# Properties predicted by machine learning for known or invented materials (not first-principles results)

Ba2MgH6 in P-3m1 | ML-HSE06 | electronic contribution to the dielectric constant 4.27
La3Bi5Tc8O40 in P1 | ML-r2SCAN | electronic contribution to the dielectric constant 3.94
Li3MoO4 in P-1, triclinic | ML-r2SCAN+U and HSE06 | electronic contribution to the dielectric constant 4.26
AgTmTe2 in P-3m1, trigonal | ML-r2SCAN and r2SCAN+rVV10 | electronic contribution to the dielectric constant 10.8